Estimates for ideal, clean interfaces

With ML-predicted r2SCAN+rVV10, we obtain for Pmmn Cu3Sn(100) on Fd-3m YRh2(111) a work of separation of 3.04 J/m². Calculations on cubic DyH2(111)/cubic PbF2(111) with ML-predicted r2SCAN+rVV10 (remark: this method failed a lab check: work of separation) yield a work of separation of 1.42 J/m². Calculations on R-3m NaHoS2(0001) on Pnma GeSe(100) with ML-predicted r2SCAN+rVV10 yield a work of separation of 0.34 J/m². Calculations on P-6m2 WC(10-10) on Pm-3m CuAu3(100) with ML-predicted r2SCAN+rVV10 yield a work of separation of 3.42 J/m². With ML-predicted r2SCAN+rVV10, we obtain for cubic PrH2(111)/orthorhombic SrSn(010) a work of separation of 0.66 J/m². Calculations on Pm-3m BaSnO3(100) on F-43m AlAs(100) with ML-predicted r2SCAN+rVV10 yield a work of separation of 2.29 J/m². With ML-predicted r2SCAN+rVV10, we obtain for monoclinic Pt3Si(110)/cubic Nb(110) a work of separation of 4.79 J/m². Calculations on cubic Al(100)/cubic NiSi2(110) with ML-predicted r2SCAN+rVV10 yield a work of separation of 1.81 J/m². Calculations on cubic VH2(111)/cubic V3Sb(100) with ML-predicted r2SCAN+rVV10 yield a work of separation of 2.98 J/m². With ML-predicted r2SCAN+rVV10, we obtain for Cmcm TiSi2(010) on P4/nmm SrTiN2(001) (remark: this method failed a lab check: work of separation) a work of separation of 1.12 J/m². With ML-predicted r2SCAN+rVV10, we obtain for hexagonal Hf(0001)/tetragonal TiAl(110) a work of separation of 3.8 J/m². Calculations on orthorhombic ScSi(111)/cubic AlSb(110) with ML-predicted r2SCAN+rVV10 (remark: this method failed a lab check: work of separation) yield a work of separation of 1.23 J/m². Calculations on cubic InTe(111)/trigonal Sc2C(0001) with ML-predicted r2SCAN+rVV10 yield a work of separation of 2.47 J/m². With ML-predicted r2SCAN+rVV10, we obtain for monoclinic Sr2Ru3O10(10-1)/cubic NaCl(110) (remark: this method failed a lab check: work of separation) a work of separation of 0.7 J/m². With ML-predicted r2SCAN+rVV10, we obtain for orthorhombic PdSi(011)/cubic TbZn(100) a work of separation of 3.28 J/m². With ML-predicted r2SCAN+rVV10, we obtain for P4/mmm TiAl(110) on I4/mcm RbN3(001) (remark: this method failed a lab check: work of separation) a work of separation of 1.41 J/m².